Machine-learning estimates, not calculations

| compound | system | method | remark | result |
|---|---|---|---|---|
| zinc-blende BAs | Ge_i in the -2 charge state | ML-r2SCAN | - | energy barrier for diffusion (excluding formation) 1.52 eV |
| α-quartz SiO2 | complex of Ag substituting for Si and interstitial Cu | estimated HSE06 | shallow levels aren't counted | CBM-referenced depth of ε(-1/-2) 3.48 eV |